Estimated by a model fitted to DFT

Calculations on a vanadium substitutional on Si complexed with a Be substitutional on Si in 4H-SiC with ML-HSE06 yield a binding energy Eb (isolated defects minus complex) for (Be_Si–vanadium_Si)⁰ from Be_Si⁻ + vanadium_Si⁺ of 0.72 eV.
With ML-estimated HSE06, we obtain for the 1NN complex of Be on the Zr sublattice with a single La atom replacing Zr in monoclinic ZrO2 a binding energy for E_F pinned at the host's own trapped hole's level of 1.27 eV.
With surrogate HSE06, we obtain for the Li_i defect and substitutional S on the Ge site side by side in diamond-cubic Ge (Fd-3m) a binding energy, neutral complex from neutral partners of 0.61 eV.
Calculations on Al at a site normally held by Ti with Y on the Ti sublattice as its nearest neighbour in anatase (TiO2) with ML-estimated HSE06 yield a binding energy of the neutral pair of 0.81 eV.
Calculations on a nearest-neighbor pair of a Cu atom at an interstitial site and a Si_Al substitution in alpha-Al2O3 with ML-estimated HSE06 yield an equilibrium binding energy at mid-gap of -0.18 eV.
Calculations on the first-neighbour pair formed by a single O interstitial and Mg occupying one Ca site in CaF2 (Fm-3m) with ML-HSE06 yield a neutral binding energy of 0.38 eV.
With ML-estimated HSE06, we obtain for Sr_int(+2) in LiTaO3 (rhombohedral) an energy barrier for diffusion (excluding formation) of 1.92 eV.
With ML-HSE06, we obtain for a Nb_W substitution next to Ti substituting for W in 2H-WSe2 a binding energy of the complex formed via Nb_W(-1) + Ti_W(-1) → Nb_W–Ti_W(-2) of -0.53 eV.
With ML-estimated HSE06, we obtain for a vacancy of Y next to interstitial Ni in cubic Y2O3 (Ia-3) a charge-conserving binding energy for v_Y(0) + Ni_i(+1) → v_Y–Ni_i(+1) of 2.98 eV.
With ML-predicted HSE06, we obtain for a nearest-neighbor pair of an oxygen interstitial and an extra, interstitial potassium atom in α-quartz SiO2 (remark: shallow levels aren't counted) a transition level above valence band (+2/+1) of 0 eV.
Calculations on substitutional Ga on the O site with a single Sb atom replacing Ge as its nearest neighbour in rutile GeO2 with estimated HSE06 yield a binding energy (positive if they attract) (Ga_O(+1) + Sb_Ge(+1) → Ga_O–Sb_Ge(+2)) of -0.01 eV.
Calculations on C on N's site next to Sb on Si's site in β-Si3N4 with ML-estimated HSE06 yield a binding energy (positive if they attract) (between neutral defects) of 3.59 eV.